# Predictions of a model fitted to DFT (not simulated directly)

AlIn3Cu4F20 [Immm, No. 71], (0 1 1) face, from the bulk band edges; ML-HSE06 hybrid DFT; IP: 10.09 eV